In place of calculations or measurements, all entries below give a machine-learned model's estimate of what the named method would yield. Some random noise has been added.

With exchange and correlation described by ML-HSE06, the pair stabilization energy (energy saved by combining two neutral defects into a neutral complex) for the nearest-neighbour pair of one Cl atom in an interstitial position and Br substituting for Si in Si (Fd-3m) is 2.7 eV.
For Cl at an interstitial site bound to a single As2V defect in silicon (remark: all defects neutral), we find the ML-HSE06 binding energy of the added interstitial to be about 3.77 eV.
We consider a dopant-vacancy complex of composition Be2V in Si (Fd-3m) with an interstitial Zn atom attached, for which the ML-HSE06 neutral-interstitial binding energy is 3.30 eV.
The short answer is that the ML-HSE06 neutral complex binding energy for a pair of adjacent defects in germanium comprising a vacancy and Zn on a host lattice site is 0.88 eV.
ML-HSE06 | F at an interstitial site added to a monovacancy with one Se substituted in its first shell in silicon | trapping energy (energy released when the neutral cluster binds one more neutral interstitial) | 3.0 eV
For an extra Pd atom between lattice sites bound to a dopant-vacancy complex of composition Se4V in germanium, the sequential binding energy (energy with which the preformed neutral cluster holds one further neutral interstitial) at the ML-HSE06 level of theory is 1.40 eV.
Result for the nearest-neighbour configuration of a substitutional vanadium atom and Ag on the Ge sublattice in germanium (remark: all defects neutral), ML-HSE06 level, binding energy: 0.8 eV.
Turning to a single W interstitial added to a monovacancy with three In substituted in its first shell in silicon, the ML-HSE06 trapping energy (energy released when the neutral cluster binds one more neutral interstitial) amounts to 1.75 eV.
